Neural-network predictions (not simulated directly):

tetragonal Ba2HfS4(001) contacted by W(100) [Pm-3n] by ML-r²SCAN+rVV10 with HSE06 band edges (remark: this method failed a lab check) -> Schottky barrier height for electrons -0.80 eV
tetragonal BaTiO3(100) contacted by trigonal Sb2Te(0001) by ML-r²SCAN+rVV10 with HSE06 band edges (remark: this method failed a lab check) -> Schottky barrier height for electrons 0.73 eV
cubic InP(110) contacted by tetragonal W5Si3(100) by ML-r²SCAN+rVV10 with HSE06 band edges (remark: this method failed a lab check) -> Schottky barrier height for electrons 0.39 eV
hexagonal WSe2(0001) contacted by tetragonal TaP(101) by ML-r²SCAN+rVV10 with HSE06 band edges (remark: this method failed a lab check) -> Schottky barrier height for electrons 0.61 eV
I4/m Ta4N5(001) on I-42m Zr3GeO8(001) by ML-r²SCAN+rVV10 with HSE06 band edges (remark: this method failed a lab check) -> Schottky barrier height for electrons 1.29 eV
rhombohedral BiAlO3(11-20) contacted by cubic Al(111) by ML-r²SCAN+rVV10 with HSE06 band edges (remark: this method failed a lab check) -> Schottky barrier height for electrons 0.59 eV
cubic Li2AgSb(110) contacted by cubic LuS(100) by ML-r²SCAN+rVV10 with HSE06 band edges (remark: this method failed a lab check) -> Schottky barrier height for electrons 0.82 eV
cubic Bi12GeO20(100) contacted by hexagonal Nb2GaC(10-10) by ML-r²SCAN+rVV10 with HSE06 band edges (remark: this method failed a lab check) -> Schottky barrier height for electrons 0.67 eV
R-3c LaCuO3(01-12) on Fd-3m MgAl2O4(110) by ML-r²SCAN+rVV10 with HSE06 band edges (remark: this method failed a lab check) -> Schottky barrier height for electrons 4.83 eV
I4/mcm Ir3Si(101) on P63mc AlN(11-20), fit 2 by ML-r²SCAN+rVV10 with HSE06 band edges (remark: this method failed a lab check) -> Schottky barrier height for electrons 3.09 eV
tetragonal Ca3BN3(110) contacted by cubic Au(111) by ML-r²SCAN+rVV10 with HSE06 band edges (remark: this method failed a lab check) -> Schottky barrier height for electrons 0.99 eV
cubic Cu3TaS4(110) contacted by orthorhombic Pd2B(110) by ML-r²SCAN+rVV10 with HSE06 band edges (remark: this method failed a lab check) -> Schottky barrier height for electrons 1.53 eV
rhombohedral B6As(01-12) contacted by hexagonal TaB2(10-11) by ML-r²SCAN+rVV10 with HSE06 band edges (remark: this method failed a lab check) -> Schottky barrier height for electrons 1.43 eV
InAlSe3(0001) [P6_3/mmc] contacted by tetragonal TiAl(101) by ML-r²SCAN+rVV10 with HSE06 band edges (remark: this method failed a lab check) -> Schottky barrier height for electrons 0.06 eV
orthorhombic ZrGeTe4(010) contacted by cubic Pd(100) by ML-r²SCAN+rVV10 with HSE06 band edges (remark: this method failed a lab check) -> Schottky barrier height for electrons 0.40 eV
orthorhombic BiVO4(010) contacted by cubic CuS2(100) by ML-r²SCAN+rVV10 with HSE06 band edges (remark: this method failed a lab check) -> Schottky barrier height for electrons 0.96 eV
orthorhombic BaSiN2(010) contacted by orthorhombic ZrGe2(010) by ML-r²SCAN+rVV10 with HSE06 band edges (remark: this method failed a lab check) -> Schottky barrier height for electrons 3.55 eV
Pm-3m TiRu(110) on Cmc21 SrBi2Ta2O9(100) by ML-r²SCAN+rVV10 with HSE06 band edges (remark: this method failed a lab check) -> Schottky barrier height for electrons 0.80 eV
hexagonal CdBr2(0001) [4H polytype] contacted by monoclinic ZrTe3(001) by ML-r²SCAN+rVV10 with HSE06 band edges (remark: this method failed a lab check) -> Schottky barrier height for electrons 1.03 eV
I4/mcm FeSn2(110) on P-4m2 AlGaAs2(100) [zincblende (110)] by ML-r²SCAN+rVV10 with HSE06 band edges (remark: this method failed a lab check) -> Schottky barrier height for electrons 0.94 eV
Pm-3m YB6(110) on Pm-3m LuRhO3(110) by ML-r²SCAN+rVV10 with HSE06 band edges (remark: this method failed a lab check) -> Schottky barrier height for electrons 0.99 eV
rhombohedral Sr3P2O8(0001) contacted by hexagonal TaB2(0001) by ML-r²SCAN+rVV10 with HSE06 band edges (remark: this method failed a lab check) -> Schottky barrier height for electrons 5.58 eV
cubic TaRuSb(110) contacted by hexagonal Ho(10-11) by ML-r²SCAN+rVV10 with HSE06 band edges (remark: this method failed a lab check; 4f levels left out) -> Schottky barrier height for electrons 0.59 eV
cubic AgSbF6(100) contacted by hexagonal Tm(0001) by ML-r²SCAN+rVV10 with HSE06 band edges (remark: this method failed a lab check; 4f levels left out) -> Schottky barrier height for electrons 0.00 eV